Surrogate-model predictions

According to surrogate r²SCAN+rVV10, the monoclinic Nb2Se3(10-1)/monoclinic Cu6Sn5(100) interface has a work of separation (WoS) of 0.81 J m-2. According to surrogate r²SCAN+rVV10, Mg(0001) on AlF3(01−12) (rhombohedral trifluoride structure) (remark: this method failed a lab check: a work of adhesion's change between two substrates) has an interfacial cleavage energy of 0.49 J m-2. At the surrogate r²SCAN+rVV10 level, Pnma ZrGe(001) on R-3c Ni3C(01-12) shows a work of separation (WoS) of 3.51 J m-2. According to surrogate r²SCAN+rVV10, the tetragonal RuO2(100)/orthorhombic Sc2Se3(001) interface (remark: this method failed a lab check: work of separation) has a work of separation (WoS) of 0.94 J m-2. At the surrogate r²SCAN+rVV10 level, P63/mmc Cd(10-10) on Cmcm BaPd(010) shows a work of separation (WoS) of 1.32 J m-2. At the surrogate r²SCAN+rVV10 level, the cubic ScF3(110)/tetragonal BaTiO3(210) interface shows a work of separation (WoS) of 1.32 J m-2. According to surrogate r²SCAN+rVV10, the hexagonal TlInS2(10-12)/tetragonal Sr3Ti2O7(001) interface has a work of separation (WoS) of 0.51 J m-2. At the surrogate r²SCAN+rVV10 level, the tetragonal TiAl(001)/tetragonal Ga2Te5(100) interface (remark: this method failed a lab check: work of separation) shows a work of separation (WoS) of 2.75 J m-2.